Machine-learning estimates for possibly hypothetical materials (not simulated directly)

Crystal, Symmetry, Functional, Static permittivity
copper zinc gallium telluride CuZn₂GaTe₄, I4̄, ML-HSEsol, 11
KGeClO₆, P312, ML-r2SCAN, 6.2
C₁₆H₂₀N₂O₈, P1̄, ML-r2SCAN, 4.4
gallium aluminum phosphide GaAl₂P₃, Cc, ML-r2SCANh, 10
Ag₂FeKP₂O₈, P1̄, ML-r2SCAN+U and HSE06, 10
NaLaP2S6, P-1, ML-r2SCAN, 11
Pb₂PtCu₃SrO₁₀, C2/c, ML-r2SCANh, 15
strontium gold rhenium oxide Sr₂AuReO₆, P2₁/c, ML-r2SCAN and HSE06, 15
U3Al2Cr4O18, P-4m2, ML-r2SCAN+U and HSE06, 15
Pb₃SiO₅, C2/m, ML-r2SCAN, 23
Ti₂O₆Ru, P2₁, ML-r2SCAN, 72
mercury indium oxide Hg₃In₂O₆, P6₃/mcm, ML-r2SCAN+U and HSE06, 8
Ba2SiSe2S2, P21/m, ML-r2SCAN and r2SCAN+rVV10, 11
ZnGaO(BO3), Pnma, ML-r2SCAN, 11
strontium nickel oxide Sr₃Ni₂O₅, Immm, ML-r2SCAN+U and HSE06, 12
AlO(OH), Cmc21, ML-r2SCAN+U and HSE06, 7
TaV4RuO13, C2, "ML-r2SCAN+U, with PBEsol+U's ε∞", 17
dysprosium palladium oxide Dy₂Pd₂O₇, Fd3̄m, ML-PBE0, 15
VLi3O4, Cmmm, ML-r2SCAN and HSE06, 26
barium gallium tin selenide BaGa₂SnSe₆, C2/c, ML-r2SCAN, 16
GdScO3, Pnma, ML-PBE0, 27
BaSF, P222, ML-r2SCAN and r2SCAN+rVV10, 9
rubidium cobalt silver fluoride Rb₆Co₁₀AgF₂₈, Pnnm, ML-r2SCAN+U+rVV10 and HSE06, 7
CaK₄Si₃O₉, C2/c, ML-r2SCAN, 8
InGaSe3, Imm2, ML-r2SCAN and r2SCAN+rVV10, 11
AgNO3, R3m, ML-r2SCAN, 7
Cu2ScGaF6, C2/m, ML-r2SCAN, 13
Hg₃Cu₆Hf₃Li₃S₁₄, P2₁2₁2₁, ML-r2SCANh, 12
CdZnSb2, Pca21, ML-HSEsol, 30
cobalt aluminum fluoride CoAl₂F₉, C2/m, ML-r2SCAN+U and HSE06, 5.9
Cr₅Ge₃Bi₂O₂₁, P1, ML-PBE0, 21
barium samarium iron oxide Ba₂Sm₂Fe₄O₁₁, P4/mmm, ML-r2SCAN, 29